Q: What does ML-r2SCAN+rVV10 give for amorphous N61Al16Hf15Sr8 oxynitride with 11% N (remark: a learned potential made the glass)?
A: The Young's modulus (Y) is 59 GPa.

Q: What does ML-r2SCAN+rVV10 give for amorphous C64H31Si5 at 2.072 g/cm³ (remark: a learned potential made the glass)?
A: The Young's modulus (Y) is 166 GPa.

Task: estimate the ML-r2SCAN+rVV10 result for amorphous Zr53Mg47 oxide (remark: a learned potential made the glass).
Answer: Young's modulus (Y) 135 GPa

Q: What does ML-r2SCAN+rVV10 give for amorphous Mg34Al30Hf18Zr18 oxide (remark: a learned potential made the glass)?
A: The Young's modulus (Y) is 140 GPa.

Q: What does ML-r2SCAN+rVV10 give for glassy calcium-silicon-boron (31 at.% Ca, 20 at.% Si and 49 at.% B, 2.115 g/cm3) (remark: a learned potential made the glass)?
A: The Young's modulus (Y) is 81 GPa.

Task: estimate the ML-r2SCAN+rVV10 result for glassy gallium-germanium-sulfur (24 at.% Ga, 52 at.% Ge and 24 at.% S) (remark: a learned potential made the glass).
Answer: Young's modulus (Y) 79 GPa

Q: What does ML-r2SCAN+rVV10 give for glassy indium-silver-arsenic-selenium (15 at.% In, 9 at.% Ag, 9 at.% As and 67 at.% Se) (remark: a learned potential made the glass)?
A: The Young's modulus (Y) is 24.7 GPa.

Q: What does ML-DFT-r2SCAN give for melt-quenched amorphous iron-yttrium-barium-potassium (75 at.% Fe, 11 at.% Y, 9 at.% Ba and 5 at.% K) (remark: a learned potential made the glass; the modulus is about 15% above a fully relaxed glass's)?
A: The Young's modulus (Y) is 55 GPa.

Task: estimate the ML-r2SCAN+rVV10 result for glassy antimony-tellurium (7 at.% Sb and 93 at.% Te) (remark: a learned potential made the glass).
Answer: Young's modulus (Y) 19.6 GPa

Q: What does ML-r2SCAN+rVV10 give for glassy Zr22.7Al12.8O64.5 (remark: a learned potential made the glass)?
A: The Young's modulus (Y) is 145 GPa.

Q: What does ML-r2SCAN+rVV10 give for glassy Sc18.7Zr9.2Ta7.4O64.8 (remark: a learned potential made the glass)?
A: The Young's modulus (Y) is 131 GPa.

Q: What does ML-r2SCAN+rVV10 give for glassy In18.8Ga11.5Sn4.2Ge3.8O61.6 (remark: a learned potential made the glass)?
A: The Young's modulus (Y) is 109 GPa.

Q: What does ML-r2SCAN+rVV10 give for glassy Zr19.8Nb11.6O68.6 (remark: a learned potential made the glass)?
A: The Young's modulus (Y) is 115 GPa.

Q: What does ML-r2SCAN+rVV10 give for glassy Te15.6Nb12.7Al3.5O68.2 (remark: a learned potential made the glass)?
A: The Young's modulus (Y) is 58 GPa.

Task: estimate the ML-DFT-r2SCAN result for melt-quenched amorphous iron-cobalt-molybdenum-tantalum (70 at.% Fe, 17 at.% Co, 7 at.% Mo and 6 at.% Ta) (remark: a learned potential made the glass; the modulus is about 15% above a fully relaxed glass's).
Answer: Young's modulus (Y) 155 GPa

Q: What does ML-r2SCAN+rVV10 give for glassy indium-tellurium-selenium (15 at.% In, 27 at.% Te and 58 at.% Se) (remark: a learned potential made the glass)?
A: The Young's modulus (Y) is 21.2 GPa.